amorphous ZrO2 with an OsZr overlayer / ML-DFT (r2SCAN) (remark: a learned potential made the glass) / unrelaxed work of separation: 3.82 J/m²
Pb2(BO3)Br in P321, F substitutional on O, in the growth regime where the defect forms most readily / ML-r2SCAN with HSE06 band edges (remark: further charges may be stable) / defect formation enthalpy with the Fermi energy at midgap: 0.80 eV
β-Al1.25In0.5Ga0.25O3–β-Ga1.25Al0.75O3 heterointerface, pseudomorphic on β-Al0.5Ga1.5O3(−201) / an ML model of a dielectric-dependent hybrid + spin-orbit coupling (remark: this method failed a lab check) / band offset CBM(β-Al0.75Ga1.25O3) − CBM(β-Al1.25In0.5Ga0.25O3): 0.02 eV
Sc5Ta in Amm2 / ML-DFT (r2SCAN) (remark: without LO-TO splitting) / highest-frequency Γ mode without LO–TO splitting: 232 cm^-1
AuSbO4 in Cc / ML-r2SCAN+rVV10, without spin-orbit coupling, over all directions / average electron effective mass: 0.82 m_e
1L MoSi2N4 contacted by Pt(111) / ML-r2SCAN+rVV10 / unrelaxed work of separation W_sep: 0.55 J/m²
film of CdS(0001)A [P63mc] on CsICl2(12-32) [R-3m] / ML-r2SCAN+rVV10 with HSE06 band edges / band offset VBM(CdS) − VBM(CsICl2): 0.62 eV
PaTa2Al3O12 in C2/c, temperature: 300 / ML-DFT (r2SCAN) / Tr(κL)/3 of the isotopically pure material at room temperature (BTE, r2SCAN functional): 8.8 W/(m K)